Estimates from a network trained on simulations for materials that may not exist (not first-principles results)

Calculations on Ga₂YLi₃ [C2/m] with ML-r2SCAN yield a predicted energy gap of 0.0 eV. Calculations on a rhombohedral MoS₂(0001)/rhombohedral NaInS₂(101̄4) heterostructure with ML-r2SCAN+rVV10 with HSE06 band edges yield a valence-band offset (MoS₂ minus NaInS₂) of 0.4 eV. Calculations on the (100) surface of Ca2Ta2O7 [Cmc21] with ML-PBEsol yield an ionization potential of 5.7 eV. Calculations on Cs2RbPaS4 [P2/m] with ML-r2SCAN+rVV10 yield a formation energy per atom of -1.7 eV atom⁻¹. With ML-r2SCAN+rVV10 with HSE06 band edges, we obtain for a niobium-on-silver antisite (Nb_Ag) in NbAg₃Se₂Te₂ [Cmm2] (remark: further charges may be stable) a charge-state transition level (0/-) referenced to the VBM of 1.5 eV. Calculations on Na2BiAg(BO3)2 [P21/c] (temperature: 300) with ML-r2SCAN yield an average lattice thermal conductivity κL at 300 K without isotope scattering (Boltzmann transport equation, r2SCAN) of 1.2 W/(m K). With ML-r2SCAN+U, we obtain for WRb₃F₈ [Cmc2₁] an elastic shear modulus of 10 GPa. Calculations on the (104) surface of MnNi4Be3 [P4/mmm] with ML-r2SCAN yield an E_surf of 2.4 J m-2. With ML-r2SCAN+rVV10, we obtain for Ga₂Zn₂SbP₃ (001) [C2] (from the bulk band edges) an ionization potential of 4.7 eV. With ML-r2SCAN+rVV10 with HSE06 band edges, we obtain for Pt(001) deposited on rock salt-type NaCl(110) a Schottky barrier to the conduction band of 3.1 eV. Calculations on MnTe₂S₆ [C2/m] with ML-r2SCAN+rVV10 (remark: without LO-TO splitting) yield an ω_max(Γ) of 356 cm⁻¹. With ML-HSE06 + spin-orbit coupling, we obtain for the ZnCdS (Zn fraction 0.5625)/InGaP (In fraction 0.875) heterojunction (substrate: AlAs₀.₆₂₅P₀.₃₇₅(110)) (remark: this method failed a lab check) a conduction-band offset (In₀.₈₇₅Ga₀.₁₂₅P minus Zn₀.₅₆₂₅Cd₀.₄₃₇₅S) of 0.0 eV. With ML-DD-RSH-CAM, we obtain for substitutional lithium on the strontium site (Li_Sr) in TiSrN₂ [P4/nmm] (remark: further charges may be stable) a charge-state transition level (0/-) referenced to the VBM of 0.2 eV. Calculations on ThTc2O6 [Pnma] with ML-HSE06 yield an electronic contribution to the dielectric constant of 6.2. Calculations on the (001) surface of SrLaSiAs2 [C2/m] with ML-r2SCAN yield a F adsorption energy (r2SCAN) of -2.0 eV. Calculations on Fm-3m Au(110) on P21/c La2Si2O7(001) with ML-r2SCAN+rVV10 with HSE06 band edges (remark: this method failed a lab check) yield a Schottky barrier to the conduction band of 3.8 eV. Calculations on a monoclinic ZnSiO₃(110)/antiperovskite Sr₃BiN(100) heterostructure with ML-r2SCAN+rVV10 with HSE06 band edges yield a valence-band offset (ZnSiO₃ minus Sr₃BiN) of -4.4 eV. With ML-r2SCAN with HSE06 band edges, we obtain for a phosphorus-on-oxygen antisite (P_O) in Sr₁₁ZnB₃P₃IrO₁₅ [Pm] (in the growth that favours it most) (remark: further charges may be stable) a ΔHf (EF = E_VBM + Eg/2) of 3.0 eV. Calculations on Ge₁₆Se₆₇Te₁₇ glass with ML-r2SCAN+rVV10 (remark: a learned potential made the glass) yield a mass density of 4.5 g/cc. Calculations on Cu₂Sr₃O₅ [Immm] with ML-r2SCAN yield a me* of 2.1 m_e. Calculations on the Ge/SiGe (Ge fraction 0.15625) heterojunction (substrate: Si₀.₅₉Ge₀.₄₁(001)) with ML-HSE06 + spin-orbit coupling (remark: this method failed a lab check) yield a valence-band offset (Ge minus Si₀.₈₄₃₇₅Ge₀.₁₅₆₂₅) of 0.8 eV. With ML-r2SCAN, we obtain for Mg14HfNb [Amm2] an elastic shear modulus of 24 GPa. Calculations on C10H10N2NaO4TeS2 [P-1] with ML-r2SCAN+rVV10 yield a predicted energy gap of 1.7 eV. Calculations on Rh₆Ga₂In₂La₅Ca₅ [I4̄2m] with ML-r2SCAN yield an elastic shear modulus of 20 GPa. With ML-r2SCAN, we obtain for CsO_x-inserted amorphous SiO₂/HfO₂ at a cation dose of 3.6×10¹⁴ cm⁻² (remark: a learned potential made the glass; this method failed a lab check; the HfO2 is largely crystalline) a threshold-voltage change (ΔVTH) of -2.19 V. With an ML model of a dielectric-dependent hybrid + spin-orbit coupling, we obtain for the LaInO₃/CaSnO₃ heterojunction (substrate: NdScO₃(001)) (remark: this method failed a lab check) a valence-band offset (LaInO₃ minus CaSnO₃) of 1.0 eV. With ML-r2SCAN, we obtain for cubic tetranickel nitride (110) a work function φ of 4.6 eV. With ML-r2SCAN, we obtain for Ga₄AgNi [I4/mcm] a bulk elastic modulus of 97 GPa. With ML-r2SCAN, we obtain for InPd (202̄1) [P6₃/mmc] a work function φ of 4.2 eV. With ML-r2SCAN+rVV10, we obtain for Y₂Ra₂Se₅ [P3̄m1] an elastic shear modulus of 22 GPa. With ML-r2SCAN with HSE06 band edges, we obtain for substitutional calcium on the zinc site (Ca_Zn) in dizinc stannate (Zn₂SnO₄) [Imma] (remark: further charges may be stable) a charge-state transition level (+/0) referenced to the VBM of 0.4 eV. With ML-r2SCAN, we obtain for crystalline Ta₃ScN₄ on a-HfO₂, interfacial oxygen 4.5 nm⁻² (remark: a learned potential made the glass) a work of adhesion Wad for rigid separation of 4.9 J m-2.